Estimates for ideal, clean interfaces

ML-estimated r2SCAN+rVV10 predicts that a Rh2S3(010)/PbS(110) junction has a work of separation per unit area of 0.8 J/m^2. ML-estimated r2SCAN+rVV10 predicts that a K2HgO2(001)/Si(111) junction has a work of separation per unit area of 0.4 J/m^2. ML-estimated r2SCAN+rVV10 gives a NbSi2(0001)/PdF4(010) junction (remark: this method failed a lab check: work of separation) a work of separation per unit area of 5.2 J/m^2. ML-estimated r2SCAN+rVV10 predicts that a PmPo(100)/V(100) junction has a work of separation per unit area of 2.1 J/m^2. ML-estimated r2SCAN+rVV10 predicts that a Hf(10-10)/Ag(100) junction has a work of separation per unit area of 2.8 J/m^2. ML-estimated r2SCAN+rVV10 gives Cmcm NiB(110) on P4/mmm TaRu(101) a work of separation per unit area of 4.5 J/m^2. ML-estimated r2SCAN+rVV10 predicts that I4/mmm HfH2(112) on Cmcm CsCuO(100) (remark: this method failed a lab check: work of separation) has a work of separation per unit area of 1.6 J/m^2. ML-estimated r2SCAN+rVV10 predicts that a V2AlC(0001)/LaPb3(111) junction has a work of separation per unit area of 2.9 J/m^2. ML-estimated r2SCAN+rVV10 gives a MgAu(110)/RbTbSe2(10-11) junction (remark: this method failed a lab check: work of separation) a work of separation per unit area of 0.5 J/m^2. ML-estimated r2SCAN+rVV10 gives a TaSi2(10-11)/Ca2Ge(001) junction (remark: this method failed a lab check: work of separation) a work of separation per unit area of 1.9 J/m^2. ML-estimated r2SCAN+rVV10 gives a Ta2N(11-2-1)/Mo5Ge3(110) junction a work of separation per unit area of 3.9 J/m^2. ML-estimated r2SCAN+rVV10 predicts that a Dy(10-10)/MnIr(112) junction has a work of separation per unit area of 3.7 J/m^2. ML-estimated r2SCAN+rVV10 predicts that a VB2(10-12)/Pt(100) junction has a work of separation per unit area of 5 J/m^2. ML-estimated r2SCAN+rVV10 gives a BaCu2O2(001)/TbN(100) junction a work of separation per unit area of 1.3 J/m^2. ML-estimated r2SCAN+rVV10 predicts that P6222 NbSi2(10-10) on P63/m Nb3S4(10-10) has a work of separation per unit area of 2.6 J/m^2. ML-estimated r2SCAN+rVV10 gives an InGaO3(11-20)/SnO(001) junction a work of separation per unit area of 0.5 J/m^2. ML-estimated r2SCAN+rVV10 predicts that a MgTa2O6(101)/ZnO2H2(001) junction has a work of separation per unit area of 1.5 J/m^2. ML-estimated r2SCAN+rVV10 gives Ni(001) on NiSi2(110) (fluorite structure) (remark: this method has passed no lab check, and failed one on pairs that react) an interface separation energy of 4.2 J/m^2. ML-estimated r2SCAN+rVV10 predicts that a Zr2Si(001)/YN(100) junction (remark: this method failed a lab check: work of separation) has a work of separation per unit area of 2.4 J/m^2. ML-estimated r2SCAN+rVV10 gives a MgBr2(0001)/SrGeTeO6(0001) junction a work of separation per unit area of 0.3 J/m^2. ML-estimated r2SCAN+rVV10 gives a Zr5Si3(10-10)/NdScO3(100) junction (remark: this method failed a lab check: work of separation) a work of separation per unit area of 2.4 J/m^2. ML-estimated r2SCAN+rVV10 predicts that a TiO(20-1)/LiPd(0001) junction has a work of separation per unit area of 3 J/m^2. ML-estimated r2SCAN+rVV10 predicts that a Ti2InN(0001)/AlP(110) junction (remark: this method failed a lab check: work of separation) has a work of separation per unit area of 3.1 J/m^2. ML-estimated r2SCAN+rVV10 gives Pnnm InS(101) on Cmc21 HfGeTe4(010) a work of separation per unit area of 0.2 J/m^2. ML-estimated r2SCAN+rVV10 predicts that a Li2PdO2(001)/Cs2HgO2(110) junction has a work of separation per unit area of 0.8 J/m^2. ML-estimated r2SCAN+rVV10 gives a NbIr3(100)/CaZrO3(100) junction (remark: this method failed a lab check: work of separation) a work of separation per unit area of 2.4 J/m^2. ML-estimated r2SCAN+rVV10 predicts that Fm-3m Ca(111) on P6/mmm HfB2(10-11) has a work of separation per unit area of 2 J/m^2. ML-estimated r2SCAN+rVV10 gives a ZrS(001)/Ti5Si3(10-10) junction a work of separation per unit area of 2.4 J/m^2. ML-estimated r2SCAN+rVV10 gives a VB2(10-11)/Ag2SO4(011) junction (remark: this method failed a lab check: work of separation) a work of separation per unit area of 1.2 J/m^2. ML-estimated r2SCAN+rVV10 gives a RuO2(100)/CaO2(001) junction (remark: this method failed a lab check: work of separation) a work of separation per unit area of 0.7 J/m^2. ML-estimated r2SCAN+rVV10 predicts that an YB12(110)/ZrW2(100) junction has a work of separation per unit area of 5.3 J/m^2. ML-estimated r2SCAN+rVV10 gives a Gd2BiO2(001)/AlInP2(112) [zincblende (110)] junction (remark: this method failed a lab check: work of separation) a work of separation per unit area of 1.9 J/m^2.